Calculated results with some random noise added

formula, symmetry, system, method, complex binding energy for total charge -1 [eV]
monoclinic HfO2, P21/c, H at an interstitial site directly beside the Zr_Hf substitutional defect, approximate HSE06, 0.41